## FrZnH3 [Pmn2_1]
ML-HSE results
estimated band gap: 4.4 eV

## Ba0.5Pb0.5Hf0.75Ti0.25O3/SrSn0.75Zr0.25O3 interface on a (001) LaScO3 substrate
an ML model of a dielectric-dependent hybrid+SOC results
remark: this method failed a lab check
electron barrier from the first layer into the second: 0.5 eV

## CuZn(110)/CeO2(111) (fluorite type) stack
ML-r2SCAN+rVV10 with HSE06 band edges results
electron barrier: 0.8 eV

## (151) KSr3Br7 surface [Cmcm]
ML-r²SCAN results
surface energy: 0.2 J/m2

## Mn4PtB4 [Immm], (001) surface
ML-RPBE results
adsorption energy of S by RPBE: -1.5 eV

## YMoAlC [Pnma]
ML-r2SCAN, quasi-harmonic to first order results
mean linear thermal expansion at 300 K by r2SCAN: 7 10⁻⁶/K

## amorphous aluminum boron germanium titanium oxide (Al0.53B0.33Ge0.09Ti0.05O1.57)
ML-r²SCAN results
remark: a learned potential made the glass
static dielectric constant: 7.1

## VZn3 on a F-terminated diamond(111) substrate
ML-r2SCAN with HSE06 band edges results
remark: this method failed a lab check
electron barrier: 0.7 eV

## RhLa electrode on a-ZrO2
ML-r²SCAN results
remark: a learned potential made the glass; this method failed a lab check
effective work function: 3.6 eV

## Al3Sc(111)/LaGaO3(010) (orthorhombic perovskite type) stack
ML-r2SCAN+rVV10 results
remark: this method failed a lab check
work of separation: 2.5 J/m²

## a-Mo-N-Pt (30 at.% N and 2 at.% Pt, balance Mo)
ML-r²SCAN results
remark: a learned potential made the glass; the modulus is about 15% above a fully relaxed glass's
Young's modulus: 214 GPa

## (001) Ti2Tl2Te3Br18F10 surface [Pnma]
ML-r2SCAN+rVV10 results
surface energy: 0.2 J/m2

## amorphous Ta69Nb16Si15 oxide
ML-r2SCAN+rVV10 results
remark: a learned potential made the glass
formation energy: -3.0 eV/atom

## Mg3P2O8(011) contacted by Ag2F(10-10)
ML-r2SCAN+rVV10 with HSE06 band edges results
remark: this method failed a lab check
electron barrier: 3.9 eV

## CaTiTeO6 [P312], Cr on Ti's site, in the growth that favours it most
ML-r2SCAN with HSE06 band edges results
remark: further charges may be stable
formation energy with Fermi level in mid gap: 0.2 eV

## CuPd(110)/Al-terminated LiAlO2(101) (γ-LiAlO2 type) stack
ML-r2SCAN+rVV10 with HSE06 band edges results
electron barrier: 3.6 eV